Estimated by a model fitted to DFT

- zinc-blende GaAs [F-43m], complex of Sb in place of one Ga atom and a Ga atom at an interstitial site: ML-HSE06 (remark: shallow levels aren't counted) position of the +3/+2 level above the VBM 0.98 eV
- wurtzite AlN [P63mc], S on N's site next to interstitial Li: surrogate HSE06 (remark: shallow levels aren't counted) E(+2/+1) − E_VBM 4.53 eV